Properties predicted by machine learning for materials that may not exist (not calculations):

Calculations on Cd2PbO4 (#69) with ML-r2SCAN yield a mean electron effective mass of 0.163 electron masses.